Surrogate-model predictions (not simulated directly).

TiMn3N4 (Pm-3m) by ML-r2SCAN -> states at Fermi level with spin-orbit coupling 0.312 per eV per atom
SbSn2 (R-3m) by ML-r2SCAN -> states at Fermi level with spin-orbit coupling 0.358 per eV per atom